Calculated results with some random noise added

Compound & Symmetry & System & Theory & Remark & Result \\
\hline
beta-Ga2O3 & C2/m & Mg on Ga's site next to S on O's site & approximate HSE & Mg_Ga–S_O(+5) has rearranged away from the named sites; Mg_Ga–S_O(+5) may not be converged; S_O(+4) may not be converged; the host may rearrange around S_O(+4) & association energy (Fermi level at the host's own trapped hole's level, positive = bound) 3.62 eV \\
tetragonal GeO$_2$ & - & Sb$_\text{Ge}$–V$_\text{O}$ pair & approximate HSE & - & association energy (Fermi energy at the valence band edge, positive = bound) -1.45 eV \\
cubic Y2O3 & Ia-3 & F on O's site next to a vacancy of O & approximate HSE & - & association energy (neutral defects, positive = bound) 0.42 eV \\
cubic diamond (C) & - & N$_\text{C}$–S$_\text{C}$ pair & approximate HSE & - & association energy ((N$_\text{C}$-S$_\text{C}$)$^{••}$ formed from N$_\text{C}^{•}$ + S$_\text{C}^{•}$, positive = bound) 0.87 eV \\
zinc-blende CdTe & F-43m & vacancy of Te next to interstitial H & approximate HSE & - & association energy ((V$_\text{Te}$-H$_\text{i}$)′ formed from V$_\text{Te}^{×}$ + H$_\text{i}$′, positive = bound) 1.34 eV \\
ZnO & - & Cu$_\text{Zn}$–Si$_\text{Zn}$ pair & approximate HSE & - & association energy ((Cu$_\text{Zn}$-Si$_\text{Zn}$)$^{•}$ formed from Cu$_\text{Zn}^{×}$ + Si$_\text{Zn}^{••}$ + e⁻, positive = bound) 0.86 eV \\
monoclinic HfO$_2$ & - & N$_\text{O}$–N$_\text{O}$ pair & approximate HSE & - & association energy ((N$_\text{O}$-N$_\text{O}$)$^{••}$ formed from N$_\text{O}^{×}$ + N$_\text{O}^{••}$, positive = bound) 3.37 eV \\
bixbyite In2O3 & Ia-3 & Mg on In's site next to Zn on In's site & approximate HSE & - & association energy ((Mg$_\text{In}$-Zn$_\text{In}$)$^{×}$ formed from Mg$_\text{In}^{×}$ + Zn$_\text{In}^{×}$, positive = bound) 1.4 eV \\
InP & - & O$_\text{P}$–P$_\text{In}$ pair & approximate HSE & - & association energy ((O$_\text{P}$-P$_\text{In}$)$^{•}$ formed from O$_\text{P}^{•}$ + P$_\text{In}^{×}$, positive = bound) 1.81 eV \\
h-BN & #194 & B$_\text{N}$–Mg$_\text{B}$ pair & approximate HSE & - & association energy ((B$_\text{N}$-Mg$_\text{B}$)′ formed from B$_\text{N}^{×}$ + Mg$_\text{B}$′, positive = bound) 2.28 eV \\
InGaZnO4 & P2/m & interstitial F next to interstitial F, an ordered alloy & approximate HSE & F_i can rearrange into a lower defect & association energy (Fermi energy at the valence band edge, positive = bound) 1.69 eV \\
HfZrO$_4$ & #7 & Al$_\text{Zr}$–Si$_\text{Hf}$ pair, an ordered alloy & approximate HSE & the host may rearrange around Al_Zr–Si_Hf(+2); the host may rearrange around Al_Zr(+1) & association energy ((Al$_\text{Zr}$-Si$_\text{Hf}$)$^{••}$ formed from Al$_\text{Zr}^{•}$ + Si$_\text{Hf}^{•}$, positive = bound) 0.66 eV \\
Si$_2$N$_2$O & #36 & Al$_\text{Si}$–Al$_\text{Si}$ pair & approximate HSE & - & association energy ((Al$_\text{Si}$-Al$_\text{Si}$)′′ formed from Al$_\text{Si}$′ + Al$_\text{Si}$′, positive = bound) -1.12 eV \\
wurtzite GaN & P63mc & Sc on Ga's site next to interstitial N & approximate HSE & - & association energy (Fermi energy at mid-gap, positive = bound) 0.89 eV \\
4H-SiC & - & C$_\text{Si}$–N$_\text{i}$ pair & approximate HSE & the host may rearrange around C_Si–N_i(+3); C_Si–N_i can rearrange into a lower defect; N_i can rearrange into a lower defect & association energy (Fermi energy at the valence band edge, positive = bound) 3.68 eV \\
quartz (SiO$_2$) & #154 & C$_\text{Si}$–V$_\text{Si}$ pair & approximate HSE & the host may rearrange around C_Si–v_Si(-1); C_Si–v_Si can rearrange into a lower defect & association energy ((C$_\text{Si}$-V$_\text{Si}$)′ formed from C$_\text{Si}^{×}$ + V$_\text{Si}$′, positive = bound) 1.06 eV \\